Properties predicted by machine learning for materials that may not exist (not calculations).

We ran ML-r2SCAN+rVV10 on double-layer RuBr3 (remark: this method failed a lab check) and found that its separation energy per unit area is 0.230 J m⁻². When a-As0.35Se0.65 is calculated with ML-r2SCAN+rVV10 (remark: a learned potential made the glass), the formation energy is -0.02 eV per atom. When the MgSe0.6875S0.3125/Al0.625In0.375As heterojunction, (001) orientation, at the in-plane lattice constant of InP is calculated with ML-HSE06+SOC (remark: this method failed a lab check), the ΔEv (MgS0.3125Se0.6875 relative to In0.375Al0.625As) is -1.73 eV. When Nd6Gd4Al4Zn2O23 (space group P63) is calculated with ML-r²SCAN, the bulk modulus K is 144 GPa. When bilayer MgSe is calculated with ML-r2SCAN+rVV10 (remark: this method failed a lab check), the separation energy per unit area is 0.261 J m⁻². When Al2Mo3O12 (space group Ia-3d) is calculated with ML-r²SCAN, the orientation-averaged linear expansion coefficient α(300 K) is 8.1 ×10⁻⁶ K⁻¹. We ran ML-r²SCAN on Ru4WTi (space group F-43m) and found that its bulk modulus K is 283 GPa. When a Mg antisite on the Si site (Mg_Si) in Al4MgSiAs6 (space group P-421m) is calculated with ML-HSE (remark: further charges may be stable), the (0/+) CTL above the VBM is 0.16 eV. When IrV8Al21Gd7 (space group I4mm) is calculated with ML-r²SCAN, the formation energy from the elements is -0.44 eV per atom. We ran ML-r²SCAN on Zn6TiSc5 (space group Cmmm) and found that its modulus of rigidity (G) is 48.7 GPa. We ran ML-r2SCAN and HSE06 on ZrAsO4 (space group Cm) and found that its electronic dielectric constant is 3.45. When Tc3SmB2 (space group P6/mmm) is calculated with ML-r²SCAN (remark: 4f levels left out), the estimated energy gap is 0.00 eV.